Predictions of a model fitted to DFT for real and hypothetical materials (not first-principles results)

ML-hybrid DFT (HSE06) run on C1 O2 (Fdd2, No. 43), P_C center (remark: further charges may be stable) finished: transition level above valence band (+1/0) = 4.79 eV
ML-hybrid DFT (HSE06) run on Hf1 O6 Sr1 Te1 (P312, No. 149), O_i center (remark: further charges may be stable) finished: transition level above valence band (+1/0) = 1.45 eV
ML-r2SCAN+rVV10 with HSE06 band edges run on Hg1 In2 Pb1 Te4 (I-42m, No. 121), Hg_In center (remark: further charges may be stable) finished: transition level above valence band (+1/0) = 0.08 eV
ML-r2SCAN with HSE06 band edges run on O6 V2 Zn1 (C2/m, No. 12), Li_i center (remark: further charges may be stable) finished: transition level above valence band (+1/0) = 2.77 eV
ML-hybrid DFT (HSE06) run on C1 O4 Ti1 (R-3m, No. 166), V_O center (remark: further charges may be stable) finished: transition level above valence band (+1/0) = 3.22 eV
ML-r2SCAN with HSE06 band edges run on Ca6GaN5 (P63/mcm), Sn on Ga's site (remark: further charges may be stable) finished: transition level above valence band (+1/0) = 1.55 eV
ML-r2SCAN+rVV10 with HSE06 band edges run on Cu1 La3 Se7 Sn1 (P6_3, No. 173), Zr_La center (remark: further charges may be stable) finished: transition level above valence band (+1/0) = 1.65 eV
ML-hybrid DFT (HSE06) run on Ag1 Li5 O4 (C2/m, No. 12), V_O center (remark: further charges may be stable) finished: transition level above valence band (+1/0) = 1.12 eV
ML-r2SCAN with HSE06 band edges run on BeZnSi2Sb4 (I-4), Ce on Zn's site (remark: further charges may be stable) finished: transition level above valence band (+1/0) = 0.80 eV
ML-r2SCAN with HSE06 band edges run on F6 Li2 Sn1 (P-62m, No. 189), W_Sn center (remark: further charges may be stable) finished: transition level above valence band (+1/0) = 5.13 eV
ML-r2SCAN with HSE06 band edges run on Y4InN5 (R-3m), interstitial In (remark: further charges may be stable) finished: transition level above valence band (+1/0) = 1.80 eV
ML-r2SCAN+rVV10 with HSE06 band edges run on Ag5 Cs1 Te3 (P4_2/mnm, No. 136), Sr_Ag center (remark: further charges may be stable) finished: transition level above valence band (+1/0) = 0.48 eV
ML-r2SCAN with HSE06 band edges run on O4 Pt1 Zn2 (Pnma, No. 62), Fe_Pt center (remark: further charges may be stable) finished: transition level above valence band (+1/0) = 0.79 eV
ML-DD-RSH-CAM run on Y2O2Te (I4/mmm), F on Te's site (remark: further charges may be stable) finished: transition level above valence band (+1/0) = 1.84 eV
ML-hybrid DFT (HSE06) run on Hf1 S2 (P-3m1, No. 164), Hf_i center (remark: further charges may be stable) finished: transition level above valence band (+1/0) = 1.83 eV
ML-hybrid DFT (HSE06) run on N2 Ti1 Zn1 (P2_1, No. 4), Ti_i center (remark: further charges may be stable) finished: transition level above valence band (+1/0) = 2.64 eV
ML-hybrid DFT (HSE06) run on LiH5C3O4 (P2_1/c, No. 14), Cl_C center (remark: further charges may be stable) finished: transition level above valence band (+1/0) = 2.80 eV
ML-hybrid DFT (HSE06) run on Ge5 Si4 Sn1 (P6_3mc, No. 186), Si_Ge center (remark: further charges may be stable) finished: transition level above valence band (+1/0) = 0.01 eV
ML-r2SCAN with HSE06 band edges run on C1 Mg1 O3 (R-3c, No. 167), O_i center (remark: further charges may be stable) finished: transition level above valence band (+1/0) = 0.94 eV
ML-hybrid DFT (HSE06) run on Ba1 Mg1 O7 Te2 (Ama2, No. 40), Cl_O center (remark: further charges may be stable) finished: transition level above valence band (+1/0) = 2.77 eV
ML-DD-RSH-CAM run on La1 P3 Si1 (P2_1/c, No. 14), Se_P center (remark: further charges may be stable) finished: transition level above valence band (+1/0) = 1.23 eV
ML-r2SCAN+rVV10 with HSE06 band edges run on Cd4Se3S (R3m), interstitial Cd (remark: further charges may be stable) finished: transition level above valence band (+1/0) = 1.55 eV
ML-r2SCAN+rVV10 with HSE06 band edges run on Ge1 Te6 Y2 Zr1 (P-1, No. 2), Mn_Zr center (remark: further charges may be stable) finished: transition level above valence band (+1/0) = 0.02 eV
ML-r2SCAN with HSE06 band edges run on O4 Ti1 Zn2 (P4_322, No. 95), vanadium-on-Ti substitution (remark: further charges may be stable) finished: transition level above valence band (+1/0) = 2.33 eV
ML-DD-RSH-CAM run on Ag2GeO3 (P212121), interstitial Li (remark: further charges may be stable) finished: transition level above valence band (+1/0) = 2.12 eV
ML-hybrid DFT (HSE06) run on AgGaSeO (Cc), Y on Ag's site (remark: further charges may be stable) finished: transition level above valence band (+1/0) = 1.37 eV
ML-r2SCAN with HSE06 band edges run on O2 Ti1 (Pbcn, No. 60), Al_Ti center (remark: further charges may be stable) finished: transition level above valence band (+1/0) = 0.61 eV
ML-r2SCAN with HSE06 band edges run on Mg1 Nb2 O6 (Pbcn, No. 60), H_i center (remark: further charges may be stable) finished: transition level above valence band (+1/0) = 4.17 eV
ML-hybrid DFT (HSE06) run on Be2 Ga1 Li1 Se4 (Pmn2_1, No. 31), Br_Se center (remark: further charges may be stable) finished: transition level above valence band (+1/0) = 2.77 eV
ML-r2SCAN with HSE06 band edges run on O4 Pb1 Sn1 (Cmmm, No. 65), Pb_Sn center (remark: further charges may be stable) finished: transition level above valence band (+1/0) = 0.26 eV
ML-hybrid DFT (HSE06) run on Ge1 S4 Si1 (I-4, No. 82), In_Ge center (remark: further charges may be stable) finished: transition level above valence band (+1/0) = 0.42 eV
ML-r2SCAN with HSE06 band edges run on CuGa2TeS2 (I-4m2), S on Te's site (remark: further charges may be stable) finished: transition level above valence band (+1/0) = 0.04 eV